Throughout this document, values are a machine-learned model's estimates of what the named functional would produce, not calculations or measurements. Some random noise has been added.

Evaluating the bulk-to-interface transfer energy (dopant energy at the best interface site minus that in the semiconductor) for a single B interstitial at the boundary between Ge(001) and a film of Pt3Si (remark: an idealized interface) with surrogate r2SCAN gives -3.7 eV.
Surrogate r2SCAN minimum segregation energy (interface minus semiconductor interior, at the most favourable site) for amorphous Hf0.7Ga0.3O1.85 on SiGe3(001) with an extra Pd atom between lattice sites at the interface (remark: an idealized interface; a learned potential made the glass): about 0.1 eV.
For a system consisting of the Bi-on-Si substitution at the SiGe(001) face beneath a layer of Sc5Si3 (remark: an idealized interface), the surrogate r2SCAN energy of segregation (dopant at the optimal interface site minus dopant in the semiconductor) is about -1.06 eV.
When In substituting for Ge at the plane of contact between TaSi2 and Ge(111) (remark: an idealized interface) is treated with surrogate r2SCAN, the segregation energy is -0.5 eV.
In the case of a single As atom replacing Si at the interface that Si(001) forms with Hf2Cu (remark: an idealized interface), the best-site segregation energy from surrogate r2SCAN is -1.34 eV.
Within surrogate r2SCAN, the interfacial dopant segregation energy for B substituting for Si at the interface that Si(110) forms with TiN (rock salt) (remark: an idealized interface) comes to -1.0 eV.
